Properties predicted by machine learning for possibly hypothetical materials (not first-principles results)

CuInS2 (101) covered by RbNdO2 (10-14) was studied in ML-r2SCAN+rVV10 with HSE06 band edges (remark: 4f levels left out), where its VBO (RbNdO2 relative to CuInS2) equals -0.46 eV. Within ML-r2SCAN+rVV10 with HSE06 band edges, Fd-3m Si(100) on P63mc CdS(11-20) is found to have a VBO (Si relative to CdS) of 1.53 eV. Within ML-r2SCAN+rVV10 with HSE06 band edges, Pnma Tl2BeF4(001) on Pcca BiGaO3(001) is found to have a VBO (Tl2BeF4 relative to BiGaO3) of -0.61 eV. Si (100) covered by rhombohedral Al2O3 (01-12) was studied in ML-r2SCAN+rVV10 with HSE06 band edges, where its VBO (Al2O3 relative to Si) equals -4.67 eV. rhombohedral CuAlO2 (01-12) covered by Ca3Ti2O7 (100) was studied in ML-r2SCAN+rVV10 with HSE06 band edges, where its VBO (Ca3Ti2O7 relative to CuAlO2) equals -1.60 eV. Within ML-r2SCAN+rVV10 with HSE06 band edges, P63/mmc SrAgP(10-10) on F-43m InP(110) is found to have a VBO (SrAgP relative to InP) of 1.17 eV. hexagonal Si3N4 (10-10) covered by BaBiO3 (111) was studied in ML-r2SCAN+rVV10 with HSE06 band edges, where its VBO (BaBiO3 relative to Si3N4) equals 0.64 eV. Within ML-r2SCAN+rVV10 with HSE06 band edges, P42/mbc PdSe(001) on Fm-3m SrO(100), fit 2 is found to have a VBO (PdSe relative to SrO) of 0.96 eV. MoSe2 (0001) covered by MnF2 (100), lattice match 2 was studied in ML-r2SCAN+rVV10 with HSE06 band edges, where its VBO (MnF2 relative to MoSe2) equals -1.93 eV. Within ML-r2SCAN+rVV10 with HSE06 band edges, CuInS2 (110) covered by Gd3NbO7 (010), lattice match 2 (remark: 4f levels left out) is found to have a VBO (Gd3NbO7 relative to CuInS2) of -1.41 eV. P63/mmc Li3As(10-10) on P213 ZrOS(110) was studied in ML-r2SCAN+rVV10 with HSE06 band edges, where its VBO (Li3As relative to ZrOS) equals 2.32 eV. Within ML-r2SCAN+rVV10 with HSE06 band edges, ZrS3 (001) covered by rhombohedral Al2O3 (01-12) is found to have a VBO (Al2O3 relative to ZrS3) of -1.13 eV. Cs2HgO2 (001) covered by LiCl (100) was studied in ML-r2SCAN+rVV10 with HSE06 band edges, where its VBO (LiCl relative to Cs2HgO2) equals -4.07 eV. Within ML-r2SCAN+rVV10 with HSE06 band edges, ScPtSb (100) covered by SrBi2Ta2O9 (100) is found to have a VBO (SrBi2Ta2O9 relative to ScPtSb) of -3.46 eV. Within ML-r2SCAN+rVV10 with HSE06 band edges, GaAs (100) covered by Ca4As2O (001), lattice match 2 is found to have a VBO (Ca4As2O relative to GaAs) of -0.52 eV. hexagonal MoTe2 (0001) covered by Xe (110), lattice match 2 was studied in ML-r2SCAN+rVV10 with HSE06 band edges, where its VBO (Xe relative to MoTe2) equals -3.04 eV. WSe2 (0001) covered by SrS (100), lattice match 2 was studied in ML-r2SCAN+rVV10 with HSE06 band edges, where its VBO (SrS relative to WSe2) equals -0.23 eV. I41/amd HfSiO4(100) on Pm-3m BaSnO3(110), fit 2 was studied in ML-r2SCAN+rVV10 with HSE06 band edges, where its VBO (HfSiO4 relative to BaSnO3) equals -0.47 eV. Within ML-r2SCAN+rVV10 with HSE06 band edges, Cs2PtCl6 (111) covered by CaSe (100) is found to have a VBO (CaSe relative to Cs2PtCl6) of 2.45 eV. Within ML-r2SCAN+rVV10 with HSE06 band edges, FeBO3 (0001) covered by PrBr3 (10-10) (remark: 4f levels left out) is found to have a VBO (PrBr3 relative to FeBO3) of 1.36 eV. P42/mnm SnO2(100) on I-42d CuPN2(100) was studied in ML-r2SCAN+rVV10 with HSE06 band edges, where its VBO (SnO2 relative to CuPN2) equals -2.09 eV. Ag2SO4 (001) covered by Li2Se (111) was studied in ML-r2SCAN+rVV10 with HSE06 band edges, where its VBO (Li2Se relative to Ag2SO4) equals 0.87 eV. Ga2Te5 (101) covered by GeSe (001) was studied in ML-r2SCAN+rVV10 with HSE06 band edges, where its VBO (GeSe relative to Ga2Te5) equals 0.44 eV. Within ML-r2SCAN+rVV10 with HSE06 band edges, PbS (111) covered by Zr3GeO8 (001) is found to have a VBO (Zr3GeO8 relative to PbS) of -4.47 eV.